Predictions of a model fitted to DFT for materials that may not exist (not calculations)

rubidium silver zirconium selenide Rb2Ag2ZrSe4 in C2 by ML-r2SCAN+rVV10 → mean lattice thermal conductivity with one isotope of each element at 300 K by the Boltzmann equation in r2SCAN 0.46 W/(m K)
Ce2YI6Br3 in R-3 by ML-r2SCAN+rVV10 → mean lattice thermal conductivity with one isotope of each element at 300 K by the Boltzmann equation in r2SCAN 0.60 W/(m K)
ordered Rb1.5Na0.5AgSb in Pm, temp. 300 K by ML-r2SCAN+rVV10 → isotopically pure lattice thermal conductivity 0.71 W/(m K)
Sr2Cu(PO4)2 in C2/m, temp. 300 K by ML-r2SCAN → isotopically pure lattice thermal conductivity 3.04 W/(m K)
strontium tin arsenide SrSn2As2 in P4_2mc, temp. 300 K by ML-r2SCAN+rVV10 → isotopically pure lattice thermal conductivity 1.14 W/(m K)
CsRbPaBiSe2O3 in C2/c, at 300 K by ML-r2SCAN → isotopically pure lattice thermal conductivity 0.81 W/(m K)
Ca5YV4RhO18 in P-1, at 300 K by ML-r2SCAN → isotopically pure lattice thermal conductivity 2.67 W/(m K)
lutetium bismuth oxide LuBiO3 in R-3, temp. 300 K by ML-r2SCAN → isotopically pure lattice thermal conductivity 3.9 W/(m K)
C22H16N2O in P1, temp. 300 K by ML-r2SCAN → isotopically pure lattice thermal conductivity 1.66 W/(m K)
Y2TaC4N9 in P-1 by ML-r2SCAN → mean lattice thermal conductivity with one isotope of each element at 300 K by the Boltzmann equation in r2SCAN 3.4 W/(m K)
La3MoO6 in P1, at 300 K by ML-r2SCAN → isotopically pure lattice thermal conductivity 4.9 W/(m K)
W2Se3As3TeS3 in P-6, temperature: 300 by ML-r2SCAN+rVV10 → mean lattice thermal conductivity with one isotope of each element at 300 K by the Boltzmann equation in r2SCAN 13.5 W/(m K)